According to ML-DFT (r2SCAN), the (011) surface of K2O2 in Immm has a VBM depth below vacuum of 1.86 eV.
At the ML-DFT (r2SCAN) level, the (0001) surface of NaAg2In4Rh5F30 in P-3 shows a VBM depth below vacuum of 6.14 eV.
According to ML-DFT (r2SCAN), a Cl1 F2 Pr1(0001) slab in No. 166 (remark: 4f levels left out) has a VBM depth below vacuum of 8.77 eV.
According to ML-DFT (r2SCAN), an O4 Sn1 Zr1(100) slab in No. 65 has a VBM depth below vacuum of 7.53 eV.